## AgLaO7P2 (#159)
ML-r2SCAN shifted to the HSE06 gap results
photon energy hν at the 1 per micron onset of direct absorption: 5.77 eV

## TlCrBa2Cl8 (P-3)
ML-r2SCAN+U+rVV10 shifted to the HSE06 gap results
photon energy hν at the 1 per micron onset of direct absorption: 3.70 eV